Output of a DFT surrogate for known or invented materials

Task: estimate the ML-r²SCAN+rVV10 result for tetragonal MnIn2SnSe6 (space group P4/mmm).
Answer: spontaneous magnetization 0.003 T

Q: What does ML-r²SCAN+U give for La15Cu16TiPt48 (space group P1)?
A: The spontaneous magnetization is 0.017 T.

Task: estimate the ML-HSE06 result for monoclinic Na2CrO4 (space group P21/c).
Answer: spontaneous magnetization 0.004 T

Task: estimate the ML-r2SCAN result for RhMn6Ru7 (space group C2/m).
Answer: spontaneous magnetization 0.013 T